Predictions of a model fitted to DFT (not simulated directly):

According to ML-r2SCAN+rVV10, Fe(110) on La2SiO5(−101) (X1 oxyorthosilicate structure) (remark: this method failed a lab check) has an interfacial cleavage energy of 1.3 J/m2.

According to ML-r2SCAN+rVV10, gold(001) in contact with Sr-terminated strontium hafnate (010) (remark: this method failed a lab check) has an interfacial cleavage energy of 0.9 J/m2.

According to ML-r2SCAN+rVV10, platinum(111) in contact with nickel germanide (011) (remark: this method failed a lab check) has an interfacial cleavage energy of 3.2 J/m2.

According to ML-r2SCAN+rVV10, zinc(0001) in contact with magnesium carbonate (10$\bar{1}$4) (remark: this method failed a lab check) has an interfacial cleavage energy of 0.4 J/m2.

At the ML-r2SCAN+rVV10 level, CoAl(110) on Bi2O3(010) (bismite structure) (remark: this method failed a lab check) shows an interfacial cleavage energy of 1.1 J/m2.

According to ML-r2SCAN+rVV10, rhenium(0001) in contact with α-cristobalite-structured silica(101) (remark: this method failed a lab check) has an interfacial cleavage energy of 0.4 J/m2.

At the ML-r2SCAN+rVV10 level, tin(100) in contact with tantalum(V) nitride (110) (remark: this method failed a lab check) shows an interfacial cleavage energy of 0.8 J/m2.

At the ML-r2SCAN+rVV10 level, CuAu(101) in contact with molybdenum disilicide (101) (remark: this method failed a lab check) shows an interfacial cleavage energy of 2.9 J/m2.

According to ML-r2SCAN+rVV10, titanium(0001) in contact with PdCoO$_2$(01$\bar{1}$1) (remark: this method failed a lab check) has an interfacial cleavage energy of 5.5 J/m2.

At the ML-r2SCAN+rVV10 level, potassium(110) in contact with vanadium monoboride (111) (remark: this method failed a lab check) shows an interfacial cleavage energy of 1.2 J/m2.

At the ML-r2SCAN+rVV10 level, Ru(0001) on Mo2C(110) (ζ-Fe2N structure) (remark: this method failed a lab check) shows an interfacial cleavage energy of 4.7 J/m2.

At the ML-r2SCAN+rVV10 level, nickel(111) in contact with pentatungsten trisilicide (101) (remark: this method failed a lab check) shows an interfacial cleavage energy of 4.5 J/m2.

At the ML-r2SCAN+rVV10 level, platinum(001) in contact with WC-terminated ditungsten carbide (110) (remark: this method failed a lab check) shows an interfacial cleavage energy of 4.9 J/m2.

At the ML-r2SCAN+rVV10 level, iron(110) in contact with sodium oxide (110) (remark: this method failed a lab check) shows an interfacial cleavage energy of 1.5 J/m2.

According to ML-r2SCAN+rVV10, nickel(001) in contact with molybdenum disilicide (101) (remark: this method failed a lab check) has an interfacial cleavage energy of 4.6 J/m2.

According to ML-r2SCAN+rVV10, lead(111) in contact with tungsten disilicide (110) (remark: this method failed a lab check) has an interfacial cleavage energy of 1.5 J/m2.